Compound; Space group; Functional; Compression modulus [GPa]
Zr3Rh2Pd; P4/mmm; ML-r2SCAN meta-GGA; 162
Bi₃Hf₆Ir₆La₃PdPt₂Sb₆; Imm2; ML-r2SCAN meta-GGA; 131
AuCu₃Zr₄; Pmm2; ML-r2SCAN meta-GGA; 127
AgBeLiPtS₄; I4̄; ML-r2SCAN meta-GGA; 75
CuMg₂Pd₉; P4/mmm; ML-r2SCAN meta-GGA; 157
AlGaO₁₂Se₃; P2₁; ML-r2SCAN meta-GGA; 53
AgCsSiTe₃; P2₁/m; ML-r²SCAN+rVV10; 18.3
Ac2CuO4; I4/mmm; ML-r²SCAN+U; 134